Estimated by a model fitted to DFT

monoclinic Pt₆Si₅ (001) on H-phase Ti₂AlN (10-10) by estimated r2SCAN+rVV10 -> interface separation energy 2.8 J m-2
rhombohedral Ti₈C₅ (0001) on face-centered cubic lead (111) by estimated r2SCAN+rVV10 -> interface separation energy 2.7 J m-2